Estimated by a model fitted to DFT

Crystal	Symmetry	System	Theory	Remark	Result
HfO2	Pca21	Al on Hf's site next to Sn on Hf's site	estimated HSE06	shallow levels aren't counted	acceptor ionization energy (0/1-) 1 eV
4H-silicon carbide	-	vacancy–Sb complex (V(Si)–Sb(C))	ML-HSE06	shallow levels aren't counted	(1+/0) CTL above the VBM 0.98 eV